{"formula": "Eu2FeO2", "sg": "I4/mmm", "case": "(310) surface", "xc": "ML-r²SCAN+rVV10", "work function [eV]": 2.4}
{"formula": "ZrC2O6", "sg": "C2/c", "xc": "ML-DFT-r2SCAN", "remark": "without LO-TO splitting", "highest zone-center phonon frequency [cm-1]": 1596}
{"formula": "junction between SrHf₀.₅Ge₀.₅O₃ and LaScO₃, coherently strained to (001)-oriented NdScO₃", "xc": "an ML model of a dielectric-dependent hybrid+SOC", "remark": "this method failed a lab check", "electron barrier from the first layer into the second [eV]": -0.1}
{"formula": "Sn₃Mn₄Ge", "sg": "Pm, monoclinic", "xc": "ML-DFT-r2SCAN", "shear modulus [GPa]": 37}
{"formula": "barium orthogermanate", "sg": "Pbcn, orthorhombic", "case": "C-on-O substitution", "xc": "ML-r²SCAN with HSE06 band edges", "remark": "further charges may be stable", "transition level above valence band (0/-1) [eV]": 3.6}
{"formula": "La₂LiSbS₅", "sg": "Pnma, orthorhombic", "case": "N-on-S substitution", "xc": "ML-DD-RSH-CAM", "remark": "further charges may be stable", "transition level above valence band (0/-1) [eV]": 0.4}
{"formula": "Zn₃Na₂F₈", "sg": "C2/m, monoclinic", "xc": "ML-DFT-r2SCAN", "static dielectric constant": 5.9}
{"formula": "a-N–Te (5 at.% N and 95 at.% Te, density 2.479 g/cm³)", "xc": "ML-r²SCAN+rVV10", "remark": "a learned potential made the glass", "formation energy [eV/atom]": 0.3}
{"formula": "NbTiC₂", "sg": "P6₃/mmc, hexagonal", "case": "(101̄1) slab", "xc": "ML-DFT-r2SCAN", "surface energy [J/m2]": 2.6}
{"formula": "tetragonal YSi₂ (001)/half-Heusler VFeSb (100) stack", "xc": "ML-r²SCAN+rVV10 with HSE06 band edges", "remark": "this method failed a lab check", "electron barrier [eV]": 0.6}
{"formula": "IrNi₄Ta", "sg": "F4̄3m, cubic", "xc": "ML-DFT-r2SCAN", "bulk modulus [GPa]": 272}
{"formula": "B2 YAg (100)/orthorhombic BaAu₂P₄ (111)", "xc": "ML-r²SCAN+rVV10", "remark": "this method failed a lab check", "work of separation [J/m²]": 2.9}
{"formula": "rhombohedral RbLuO₂ (101̄1) on an orthorhombic CsPbBr₃ (010) substrate", "xc": "ML-r²SCAN+rVV10 with HSE06 band edges", "valence offset (film less substrate) [eV]": -1.2}
{"formula": "In3BiSb2Te11", "sg": "P4/nmm", "xc": "ML-r²SCAN+rVV10", "hole mass [m_e]": 0.5}
{"formula": "interface between Re (0001) and fluorite-structured CaF₂ (111)", "xc": "ML-r²SCAN+rVV10", "remark": "this method failed a lab check", "work of separation [J/m²]": 0.5}
{"formula": "a-Hf-Ba-O-N (cation ratio Hf:Ba = 60:40, N/(N+O) = 0.33)", "xc": "ML-r²SCAN+rVV10", "remark": "a learned potential made the glass", "Young's modulus [GPa]": 78}
{"formula": "Y3MgSc3S8", "sg": "R-3m", "xc": "ML-DFT-r2SCAN", "bulk modulus [GPa]": 86}
{"formula": "Cr₂YSi₂C", "sg": "P4/mmm, tetragonal", "xc": "ML-DFT-r2SCAN", "estimated band gap [eV]": 0.0}
{"formula": "TiZr₃Ce₄Ba₈S₂₄", "sg": "P2₁/c, monoclinic", "xc": "ML-r²SCAN+rVV10", "formation energy [eV/atom]": -2.2}
{"formula": "IrSc", "sg": "Pm3̄m, cubic", "xc": "ML-DFT-r2SCAN", "phonon-limited resistivity at 300 K [μΩ cm]": 3.6}
{"formula": "hexagonal Zr (101̄0)/tetragonal Sr₄As₂O (101) stack, lattice match 3", "xc": "ML-r²SCAN+rVV10 with HSE06 band edges", "remark": "this method failed a lab check", "electron barrier [eV]": 0.1}
{"formula": "PdLaSiH", "sg": "P6̄m2, hexagonal", "case": "(202̄1) slab", "xc": "ML-DFT-r2SCAN", "work function [eV]": 3.5}
{"formula": "junction between GaP₀.₅Sb₀.₅ and AlP, coherently strained to (110)-oriented GaAs", "xc": "ML-HSE06+SOC", "remark": "this method failed a lab check", "electron barrier from the first layer into the second [eV]": -0.3}
{"formula": "VSrK₂B₅O₁₂", "sg": "P2₁, monoclinic", "xc": "ML-DFT-r2SCAN", "mean electron effective mass [m_e]": 24}